Neural-network predictions for possibly hypothetical materials.

At the ML-r2SCAN level, the Ca1 O3 Sc1 (010) surface (Pnma, no. 62) shows a surface energy of 0.96 J/m2.

At the ML-r2SCAN level, the Hf3 N2 O3 (010) surface (Cm, no. 8) shows a surface energy of 1.43 J/m2.